Rough figures, taken from calculations and perturbed at random.

Here the conduction band step from In0.0625Al0.9375As0.5P0.5 to Ge for In0.0625Al0.9375As0.5P0.5/Ge on Ge(110) (remark: this method failed a lab check: barrier for electrons) is given by approximate HSE06+SOC as about 0.38 eV.
[approximate HSE06+SOC] The conduction band step from Si0.96875Sn0.03125 to Si0.6875Ge0.3125 for the Si0.96875Sn0.03125–Si0.6875Ge0.3125 heterointerface, coherently strained to (001)-oriented Si is about 0.2 eV.
The predicted conduction band step from Ba0.5Pb0.5Hf0.75Sn0.25O3 to Sr0.5Ca0.5ZrO3 for the Ba0.5Pb0.5Hf0.75Sn0.25O3–Sr0.5Ca0.5ZrO3 heterointerface, coherently strained to (001)-oriented Ba0.5Pb0.5Hf0.75Sn0.25O3 (remark: this method failed a lab check: barrier for electrons), using approximate dielectric-dependent hybrid+SOC, is about 0.51 eV.
We report the approximate HSE06+SOC conduction band step from Hg0.25Cd0.75S to CdS for Hg0.25Cd0.75S/CdS on InP(001) as 0.4 eV.
The short answer is that the approximate HSE06+SOC conduction band step from In0.0625Ga0.9375N to Al0.5625Ga0.4375N for the In0.0625Ga0.9375N–Al0.5625Ga0.4375N heterointerface, coherently strained to (0001)-oriented GaN is about 0.65 eV.
The table lists the approximate HSE06+SOC conduction band step from CdS to MgS0.3125Se0.6875 for CdS/MgS0.3125Se0.6875 on InP(001) as 1.10 eV.
Our approximate HSE06+SOC estimate of the conduction band step from InAs0.6875P0.3125 to InAs0.5625P0.4375 for the InAs0.6875P0.3125–InAs0.5625P0.4375 heterointerface, coherently strained to (110)-oriented InP is 0.0 eV.
Within approximate HSE06+SOC, the conduction band step from In0.9375Ga0.0625As0.9375Sb0.0625 to AlAs0.25Sb0.75 for In0.9375Ga0.0625As0.9375Sb0.0625/AlAs0.25Sb0.75 on GaSb(001) comes to about 1.32 eV.
For the In0.375Al0.625Sb–AlSb heterointerface, coherently strained to (110)-oriented In0.375Al0.625Sb, the approximate HSE06+SOC conduction band step from In0.375Al0.625Sb to AlSb is 0.02 eV.
Going by approximate HSE06+SOC, the conduction band step from AlAs0.6875P0.3125 to AlAs0.3125P0.6875 for AlAs0.6875P0.3125/AlAs0.3125P0.6875 on GaAs(001) should be about -0.21 eV.
Within the approximate dielectric-dependent hybrid+SOC approximation, the conduction band step from SrHf0.75Ti0.25O3 to BaZrO3 for the SrHf0.75Ti0.25O3–BaZrO3 heterointerface, coherently strained to (001)-oriented LaInO3 (remark: this method failed a lab check: barrier for electrons) takes the value 0.34 eV.
The approximate HSE06+SOC result for the conduction band step from In0.75Ga0.25As0.625Sb0.375 to AlAs0.125Sb0.875 of the In0.75Ga0.25As0.625Sb0.375–AlAs0.125Sb0.875 heterointerface, coherently strained to (001)-oriented GaSb is 1.0 eV.
Within the approximate dielectric-dependent hybrid+SOC approximation, the conduction band step from NaTaO3 to K0.5Na0.5NbO3 for the NaTaO3–K0.5Na0.5NbO3 heterointerface, coherently strained to (001)-oriented NaTaO3 (remark: this method failed a lab check: barrier for electrons) takes the value -1.3 eV.
Method: approximate HSE06+SOC; property: conduction band step from Al0.1875Ga0.8125As0.0625P0.9375 to GaAs0.625P0.375; structure: the Al0.1875Ga0.8125As0.0625P0.9375–GaAs0.625P0.375 heterointerface, coherently strained to (001)-oriented Al0.0625Ga0.9375P; value: 0.04 eV.
For the AlAs0.5P0.25Sb0.25–MgS0.5625Se0.4375 heterointerface, coherently strained to (110)-oriented GaAs (remark: this method failed a lab check: barrier for electrons), approximate HSE06+SOC gives the conduction band step from AlAs0.5P0.25Sb0.25 to MgS0.5625Se0.4375 as about 0.40 eV.
What does approximate HSE06+SOC give for the conduction band step from In0.8125Ga0.1875P to InP of the In0.8125Ga0.1875P–InP heterointerface, coherently strained to (001)-oriented AlAs0.5625Sb0.4375? 0.04 eV.
